Surrogate-model predictions

Within surrogate HSE06, substitutional Re on the Si site directly beside the P_Si substitutional defect in hafnon, HfSiO4 is found to have a complex binding energy, P_Si(-1) + Re_Si(-2) → P_Si–Re_Si(-3) of 0.45 eV.
Within ML-r2SCAN, Hf in interstitial configuration in the +2 charge state in zinc-blende GaP is found to have a migration enthalpy of 1.55 eV.
Within estimated r2SCAN, Ti substituting Ge and migrating via a Ge vacancy carrying total charge 0 in germanium is found to have a migration barrier of 1.35 eV.
Cd on Hf's site next to interstitial Be in polar orthorhombic HfO2 in Pca21 was studied in ML-predicted HSE06, where its reaction energy gain for Cd_Hf(-2) + Be_i(-2) → Cd_Hf–Be_i(-4) equals -0.11 eV.
Interstitial C in charge state +2 in Si3N4 in P63/m (β-phase) was studied in estimated r2SCAN, where its activation energy for migration equals 0.96 eV.
Within ML-predicted HSE06, F on N's site next to interstitial C in wurtzite GaN is found to have a binding energy of the +1 complex of 2.34 eV.
Cd replacing a Si atom paired with a K interstitial in α-quartz SiO2 was studied in ML-predicted HSE06, where its fixed-charge binding energy (q = 0) equals 1.68 eV.
Within surrogate HSE06, the Nb_Mo-Ni_i pair in molybdenite (MoS2) in P63/mmc is found to have a binding energy (positive if they attract) (Nb_Mo(-1) + Ni_i(+1) → Nb_Mo–Ni_i(0)) of 0.54 eV.
Within surrogate HSE06, the B_Al-Sr_Al pair in w-AlN (remark: shallow levels aren't counted) is found to have a transition level above valence band (+2/+1) of 0.08 eV.
Within ML-estimated HSE06, an extra, interstitial Cl atom next to a K interstitial in diamond cubic Si in Fd-3m is found to have an equilibrium binding energy at the conduction band's bottom of 0.57 eV.
The Fe_i defect adjacent to Sb at a site normally held by Sn in tetragonal rutile SnO2 was studied in surrogate HSE06, where its binding energy evaluated at mid-gap equals -0.73 eV.
Within ML-HSE06, the N_O substitutional defect immediately neighbouring Sr substituting for Ga in InGaZnO4 in P2/m (an ordered alloy) is found to have a defect-pair binding energy for N_O(-1) + Sr_Ga(-1) → N_O–Sr_Ga(-2) of -0.89 eV.
A lithium atom occupying a boron site paired with a carbon atom at an interstitial site in cubic BN was studied in estimated HSE06, where its energy lowering upon pairing, Li_B(-2) + C_i(+1) → Li_B–C_i(-1) equals 2.78 eV.
Within surrogate HSE06, a nearest-neighbor pair of Sr at an In site and Ga on the In site in bixbyite In2O3 in Ia-3 is found to have a binding energy associated with Ga_In(0) + Sr_In(-1) → Ga_In–Sr_In(-1) of 0.18 eV.
Within surrogate HSE06, Fe at a Ti site paired with Ge at a Ti site in tetragonal SrTiO3 is found to have a binding energy (positive if they attract) (Fermi level at the conduction band's bottom) of -0.08 eV.
Cu on Zn's site next to Zr on Zn's site in sphalerite ZnSe was studied in estimated HSE06 (remark: shallow levels aren't counted), where its location of ε(0/-1) above the valence band edge equals 2.27 eV.